ML estimates for possibly hypothetical materials (not first-principles results).

Compound & Space group & Functional & Bulk resistivity at room temperature [μΩ cm] \\
\hline
MnCuRhGe & #216 & ML-PBEsol & 25.1 \\
LaSc2As3 & P-3m1 & ML-PBEsol with spin–orbit coupling & 28.0 \\
Ba$_{2}$Dy$_{2}$MgCdGe$_{5}$ & #5 & ML-r²SCAN & 95 \\
Tm9Te2Se4S6 & Pmm2 & ML-PBEsol & 36.8 \\